Approximate values from a learned model for possibly hypothetical materials (not calculations):

When Mo1 O4 W1 in P4̄2₁m is calculated with ML-r2SCANh, the electronic permittivity is 7.90. When Mg2CoNb2O8 in C2/c is calculated with ML-HSE06, on the structure from r2SCAN+U, the electronic permittivity is 4.20. We ran ML-HSE06 on Ca1 Na2 O4 in C2/c and found that its electronic permittivity is 2.58. When Gd2SiO4(CN2) in P-1 is calculated with ML-r²SCAN, the electronic permittivity is 3.77. We ran ML-r²SCAN on Cd1 Mg2 S4 Zn1 in I4̄2m and found that its electronic permittivity is 4.53. When C₉H₆BrClO in P2₁/c is calculated with ML-r²SCAN, the electronic permittivity by r2SCAN is 3.15. We ran ML-HSE06 on Si4 Sr1 in P4₃2₁2 and found that its electronic permittivity is 17.8. When Ag1 Fe1 O8 Se2 in C2/m is calculated with ML-r²SCAN, the electronic permittivity is 3.97.